Estimates from a network trained on simulations for real and hypothetical materials (not first-principles results).

With ML-r2SCAN shifted to the HSE06 gap, we obtain for SnIn16Ba17B2O44 in P42nm a Δn(λ → ∞) of 0.030.

With ML-r2SCAN+rVV10 shifted to the HSE06 gap, we obtain for SrHg3Br8 in R-3m a Δn(λ → ∞) of 0.109.

With ML-r2SCAN+U shifted to the HSE06 gap, we obtain for Fe3In6Zn2Mn6O26 in Cm a Δn(λ → ∞) of 0.115.

Calculations on AlCdClO6 in P-31c with ML-r2SCAN shifted to the HSE06 gap yield a Δn(λ → ∞) of 0.032.

With ML-r2SCAN+rVV10 shifted to the HSE06 gap, we obtain for K5H3Br2 in C2/m a Δn(λ → ∞) of 0.0051.

Calculations on Ba3BiO3Cl3 in Pbca with ML-r2SCAN+rVV10 shifted to the HSE06 gap yield a Δn(λ → ∞) of 0.0198.

With ML-r2SCAN shifted to the HSE06 gap, we obtain for CaTaSbO6 in Pna21 a Δn(λ → ∞) of 0.049.

With ML-r2SCAN shifted to the HSE06 gap, we obtain for rubidium magnesium hydride in P63/mmc a Δn(λ → ∞) of 0.0097.

With ML-r2SCAN shifted to the HSE06 gap, we obtain for Cd2SrRb2O4 in C2/m a Δn(λ → ∞) of 0.139.

Calculations on In2TlCsF8 in I-4 with ML-r2SCAN shifted to the HSE06 gap yield a Δn(λ → ∞) of 0.0104.

Calculations on PbZn3F18As2 in C2/m with ML-r2SCAN+rVV10 shifted to the HSE06 gap yield a Δn(λ → ∞) of 0.0136.

Calculations on LiCe2CuO2Te2 in P-4m2 with ML-r2SCAN shifted to the HSE06 gap yield a Δn(λ → ∞) of 0.039.

Calculations on Ce6Bi7YO24 in P1 with ML-r2SCAN shifted to the HSE06 gap yield a Δn(λ → ∞) of 0.048.

With ML-r2SCAN shifted to the HSE06 gap, we obtain for Ba2HfZr3Zn4O14 in I4/mmm a Δn(λ → ∞) of 0.0117.

With ML-r2SCAN+U shifted to the HSE06 gap, we obtain for RuCrCa2F10 in P21 a Δn(λ → ∞) of 0.039.

With ML-r2SCAN shifted to the HSE06 gap, we obtain for Ba3CaPu4O20 in P21/m a Δn(λ → ∞) of 0.137.